Estimated by a model fitted to DFT

Compound & Symmetry & Case & Method & Result \\
\hline
m-HfO2 & - & nearest-neighbour configuration of an interstitial Li atom and Li at an interstitial site & surrogate HSE06 & binding energy with pair and constituents neutral 0.76 eV \\
4H-SiC & P63mc & As_Si-Co_i pair & surrogate HSE06 & binding energy of the complex formed via As_Si(+1) + Co_i(+1) → As_Si–Co_i(+2) -0.56 eV \\
wurtzite GaN & P63mc & extra, interstitial Be atom beside Sn at a Ga site & ML-predicted HSE06 & binding energy (positive if they attract) (Sn_Ga(+1) + Be_i(+2) + 2 e⁻ → Sn_Ga–Be_i(+1)) 0.06 eV \\
α-quartz SiO2 & - & single As atom replacing O paired with interstitial Na at nearest-neighbour distance & ML-HSE06 & pair binding energy for a Fermi level at the valence band's top -1.25 eV \\
HfZrO4 & Pc & complex of an extra, interstitial Cr atom and an O interstitial, an ordered alloy & ML-estimated HSE06 & binding energy at E_F = the host's own trapped hole's level -1.22 eV \\